crystal; space group; theory; polaronic electron mass [mₑ]
Ba₂LaPuO₆; #12; ML-r2SCAN meta-GGA; 8.5
Cs₃ScO₃; #14; ML-r2SCAN meta-GGA; 1.05
Ba₇Ti₂Nb₄O₂₁; #166; ML-r2SCAN meta-GGA; 4.7
Ga2BAsSe3; Cm; ML-r2SCAN+rVV10 and r2SCAN; 0.203
MgGa₂SiAs₄; #121; ML-r2SCAN+rVV10 and r2SCAN; 0.104
ordered Mg₀.₂Zn₀.₈Se; #160; ML-r2SCAN+rVV10 and r2SCAN; 0.151
Mn₂BeTe₂F₂; #13; ML-r2SCAN+rVV10 and r2SCAN; 1.58
SrY₂Si₂O₈; #15; ML-r2SCAN meta-GGA; 1.90